Machine-learning estimates for known or invented materials (not calculations):

At the ML-DFT-r2SCAN level, CaMgO6Ti2 (space group R3, #146) shows a mean LO phonon frequency ω_LO of 85.5 meV.

At the ML-DFT-r2SCAN level, Au14S15Se21Si10Zn7Zr (space group P-1, #2) shows a mean LO phonon frequency ω_LO of 22.7 meV.

According to ML-DFT-r2SCAN, BrCa2Cl7F8Sr6 (space group P-1, #2) has a mean LO phonon frequency ω_LO of 32.7 meV.

According to ML-DFT-r2SCAN, C13H22O5 (space group P-1, #2) has a mean LO phonon frequency ω_LO of 46.7 meV.

At the ML-r2SCAN+rVV10 and r2SCAN level, HgLi4N2 (space group R-3m, #166) shows a mean LO phonon frequency ω_LO of 62.8 meV.

At the ML-DFT-r2SCAN level, AgAuO2 (space group Cmcm, #63) shows a mean LO phonon frequency ω_LO of 33.1 meV.

According to ML-r2SCAN+rVV10 and r2SCAN, K7In7Te14S (space group Cc) has a mean LO phonon frequency ω_LO of 15.7 meV.

According to ML-r2SCAN+rVV10 and r2SCAN, AsNa3S3 (space group P2_13, #198) has a mean LO phonon frequency ω_LO of 27.8 meV.

At the ML-DFT-r2SCAN level, Ca2Ag2SeSF2 (space group P4mm) shows a mean LO phonon frequency ω_LO of 30.9 meV.

At the ML-DFT-r2SCAN level, As2H3NaO7 (space group C2/m, #12) shows a mean LO phonon frequency ω_LO of 67.3 meV.

According to ML-DFT-r2SCAN, GeMgO6Te (space group P-31c, #163) has a mean LO phonon frequency ω_LO of 75.2 meV.

According to ML-DFT-r2SCAN, H6IrNaSr (space group F-43m, #216) has a mean LO phonon frequency ω_LO of 33.6 meV.

According to ML-r2SCAN+rVV10 and r2SCAN, La2P2Se6 (space group P2, #3) has a mean LO phonon frequency ω_LO of 19.9 meV.

According to ML-r2SCAN+rVV10 and r2SCAN, P6SiZn3 (space group R3m, #160) has a mean LO phonon frequency ω_LO of 27.7 meV.

At the ML-r2SCAN+rVV10 and r2SCAN level, ordered K0.5Na0.5Se (space group P-42_1m, #113) shows a mean LO phonon frequency ω_LO of 20.1 meV.

At the ML-DFT-r2SCAN level, GdLa3O12Sc4 (space group Pm, #6) shows a mean LO phonon frequency ω_LO of 69.2 meV.

At the ML-DFT-r2SCAN level, Al5F22Na9S (space group Pm, #6) shows a mean LO phonon frequency ω_LO of 46.4 meV.

At the ML-DFT-r2SCAN level, F2HgO2Te (space group Cmcm, #63) shows a mean LO phonon frequency ω_LO of 37.9 meV.

At the ML-r2SCAN+rVV10 and r2SCAN level, Ca5In4S7Te4 (space group Imm2, #44) shows a mean LO phonon frequency ω_LO of 26.1 meV.

According to ML-DFT-r2SCAN, C7H11NO5 (space group P-1, #2) has a mean LO phonon frequency ω_LO of 53.6 meV.

At the ML-DFT-r2SCAN level, ordered Cs0.5Na0.5NH2SO3 (space group P-1, #2) shows a mean LO phonon frequency ω_LO of 30.5 meV.

According to ML-DFT-r2SCAN, Ac11Nb4SbO28 (space group P21) has a mean LO phonon frequency ω_LO of 57.4 meV.

At the ML-r2SCAN+rVV10 and r2SCAN level, CaMg3Te4 (space group P-43m, #215) shows a mean LO phonon frequency ω_LO of 33.2 meV.

According to ML-DFT-r2SCAN, CaCd4S5 (space group Cc, #9) has a mean LO phonon frequency ω_LO of 35.8 meV.